All results below come from a machine-learned surrogate that estimates what the named method would give; none is a calculation or measurement. Some random noise has been added.

Applied to a defect pair in SiGe, ordered as zinc blende (the real alloy is random) with the Ag_Ge substitutional defect next to one F atom in place of a host Si atom, ML-HSE06 gives the defect binding energy (pair and separate parts all uncharged, positive means bound) as 2.5 eV.
Here the work of separation (relaxed separated slabs minus the joined interface, per unit area, with the impurity on its preferred side) for Y2SiO5(001) (X2 oxyorthosilicate structure) coated with Pd(111), with 2.1 atoms/nm² of C at the boundary (remark: not checked against measurements) is given by ML-r2SCAN as 0.9 J/m2.
Question: For the C49-TiSi2/Ge(001) interface with one S atom in an interstitial position (remark: an idealized interface), what is the solute segregation energy (energy with the dopant at its preferred interface site less that with it in the semiconductor) in ML-r2SCAN? Answer: -2.78 eV.
Evaluating the neutral-pair binding energy (positive when the pair is more stable than its separate neutral parts) for the first-neighbour pair formed by a single N interstitial and one Hf atom in an interstitial position in SiGe (F-43m) with ML-HSE06 gives about 2.7 eV.
For reference, the ML-HSE06 neutral binding energy (referenced to the two isolated neutral defects, positive if pairing is favoured) for a defect pair in wurtzite ZnO with one Bi atom in place of a host Zn atom next to Re on the Zn sublattice is 1.1 eV.
The ML-HSE06 number for the complex binding energy (sum of the two neutral formation energies minus that of the neutral pair) of a pair of adjacent defects in bixbyite Sc2O3 comprising interstitial Co and a single As atom replacing Sc is 2.7 eV.
The table lists the ML-r2SCAN segregation energy (negative when the best interface site is more stable than a site inside the semiconductor) for the Hf_i defect where HfSn meets Si(001) (remark: an idealized interface) as -2.8 eV.
For the dopant-decorated vacancy Zn4V in germanium with the B interstitial attached, we find the ML-HSE06 neutral-interstitial binding energy to be 2.1 eV.
Q: What is the ML-r2SCAN+rVV10 relaxed work of separation for an overlayer of TiN(001) on TaN(110) (rock salt structure) with Cr at 13.8 atoms per nm² at the buried interface (remark: this method has passed no lab check, and failed one on pairs that react)? A: 3.27 J/m2.
With ML-r2SCAN, the minimum segregation energy (interface minus semiconductor interior, at the most favourable site) for Cu at an interstitial site at the interface between amorphous SiO2 and SiGe3(001) (remark: an idealized interface; a learned potential made the glass) is -0.60 eV.
The ML-r2SCAN result for the segregation energy (energy change on moving the dopant from inside the semiconductor to its most stable interface site) of one Se atom in place of a host Si atom at the plane of contact between amorphous Si0.7Ge0.3O2 and Si(001) (remark: an idealized interface; a learned potential made the glass) is -1.47 eV.
ML-HSE06 predicts the defect binding energy (pair and separate parts all uncharged, positive means bound) for the nearest-neighbour configuration of a single Ru interstitial and the Pd interstitial in AlN to be about 2.0 eV.
